## Sb2O3 [Pccn]
ML-r2SCAN shifted to the HSE06 gap results
Abbe coefficient: 17

## BaY2SiO3N2 [C2/c]
ML-r2SCAN+rVV10 shifted to the HSE06 gap results
Abbe coefficient: 30

## Se16H18ClN3O [P-1]
ML-r2SCAN+rVV10 shifted to the HSE06 gap results
Abbe coefficient: 7

## NaRaGdWO6 [F-43m]
ML-r2SCAN shifted to the HSE06 gap results
Abbe coefficient: 24

## BaGd7Mg5Nb3O24 [P1]
ML-r2SCAN shifted to the HSE06 gap results
Abbe coefficient: 35

## CaFe2(SO3)4 [P1]
ML-r2SCAN+U shifted to the HSE06 gap results
Abbe coefficient: 24

## Sc2GaNpF6 [R3]
ML-r2SCAN+rVV10 shifted to the HSE06 gap results
Abbe coefficient: 10

## NaNbVO2F7 [P2]
ML-r2SCAN shifted to the HSE06 gap results
Abbe coefficient: 35

## K2GeVO5 [P4/nmm]
ML-r2SCAN+U shifted to the HSE06 gap results
Abbe coefficient: 44

## CsTl2F7 [Cmmm]
ML-r2SCAN shifted to the HSE06 gap results
Abbe coefficient: 34

## Sn2Si2O7 [P-1]
ML-r2SCAN shifted to the HSE06 gap results
Abbe coefficient: 27

## KBi(IO3)3(OH) [P-1]
ML-r2SCAN shifted to the HSE06 gap results
Abbe coefficient: 24

## RbInAs2S7 [C2]
ML-r2SCAN+rVV10 shifted to the HSE06 gap results
Abbe coefficient: 11

## sodium trimetaphosphate (NaPO3)
ML-r2SCAN shifted to the HSE06 gap results
Abbe coefficient: 83

## HAs2LuO6 [P21/c]
ML-r2SCAN+rVV10 shifted to the HSE06 gap results
Abbe coefficient: 42

## CsClF2 [P63/mmc]
ML-r2SCAN shifted to the HSE06 gap results
Abbe coefficient: 48